Surrogate-model predictions

ML-estimated r2SCAN run on ZrO2 (space group P21/c), Te interstitial, q = 0, monoclinic finished: diffusion barrier = 2.01 eV
surrogate r2SCAN run on SnO2 (space group P42/mnm), interstitial germanium diffusion, rutile, charge +2 finished: migration barrier = 0.85 eV
ML-estimated r2SCAN run on BAs (space group F-43m), Sr on B moving with a neighbouring V_B, q = 0, zinc-blende finished: activation energy for migration = 3.72 eV